formula; space group; case; theory; remark; defect formation energy E^f for a mid-gap Fermi level [eV]
Ca4SbAsO; I4mm; antisite arsenic on the oxygen sublattice (As_O), growth conditions giving the lowest defect formation energy; ML-r2SCAN+rVV10 with HSE06 band edges; further charges may be stable; 3.14
Y2Hf2O5Se2; I4/mmm; fluorine substitutional on oxygen (F_O), growth conditions giving the lowest defect formation energy; ML-r2SCAN with HSE06 band edges; further charges may be stable; 0.44